Estimates for ideal, clean interfaces

Within surrogate r²SCAN+rVV10, P4/nmm ZrS(001) on an I41/amd MoB(001) substrate is found to have an interface separation energy of 2.08 J/m².

Within surrogate r²SCAN+rVV10, Pmmn Cu3Sn(001) on a Pm-3m VIr3(100) substrate is found to have an interface separation energy of 3.92 J/m².

Within surrogate r²SCAN+rVV10, Pm-3m ScPd3(100) on a P-3m1 Co2AlSi2(11-20) substrate is found to have an interface separation energy of 3.31 J/m².

Pt(111) in contact with pseudobrookite-type Ta3N5(011) was studied in surrogate r²SCAN+rVV10 (remark: this method failed its lab check), where its work of interfacial separation per unit area equals 1.88 J/m².

P4/mmm PdHg(101) on a C2/c BiO2(100) substrate was studied in surrogate r²SCAN+rVV10 (remark: this method failed a lab check: work of separation), where its interface separation energy equals 0.81 J/m².

Pm-3m YbIn(100) on a P63/mmc PtSn(10-10) substrate was studied in surrogate r²SCAN+rVV10, where its interface separation energy equals 2.04 J/m².

P4/mmm PdHg(110) on a P63/mmc BaAgP(11-20) substrate was studied in surrogate r²SCAN+rVV10 (remark: this method failed a lab check: work of separation), where its interface separation energy equals 1.37 J/m².

Within surrogate r²SCAN+rVV10, Pm-3m ErMg(100) on an I41/amd Sn(101) substrate is found to have an interface separation energy of 2.53 J/m².